ML estimates for materials that may not exist (not calculations).

compound & space group & theory & ΔE_f [eV per atom] \\
\hline
Pb2ZrTcO6 & R3 & ML-r²SCAN+U & -2.16 \\
Ga3AsSe3 & Pc & ML-r²SCAN+rVV10 & -0.61 \\
Cs2VW3O12 & P3m1 & ML-r²SCAN+U & -2.36 \\
NaScHfO4 & Pmc2_1 & ML-GGA-PBEsol & -3.22 \\
La2Co3Se & R-3m & ML-r²SCAN & -0.45 \\
C4H6CuN8 & P3m1 & ML-r²SCAN+rVV10 & 0.11 \\
La5YSb6 & C2/m & ML-r²SCAN+rVV10 & -1.49 \\
Rb2SbF6 & Fm-3m & ML-r²SCAN+rVV10 & -2.74 \\
Nd2CoGe2 & C2/m & ML-r²SCAN & -0.70 \\
SrBrCl & P2_1/m & ML-r²SCAN+rVV10 & -2.67 \\
InSi2As & Pmm2 & ML-r²SCAN+rVV10 & -0.06 \\
AgNb4Te2Se6 & C2/m & ML-r²SCAN+rVV10 & -0.81 \\
NiZrO3 & R-3 & ML-r²SCAN+U+rVV10 & -2.71 \\
La5Rh4Cu & P4/mmm & ML-r²SCAN & -0.59 \\
FeSc2O4 & Imma & ML-r²SCAN & -3.07 \\
La2BaTiO6 & R-3 & ML-r²SCAN & -3.48 \\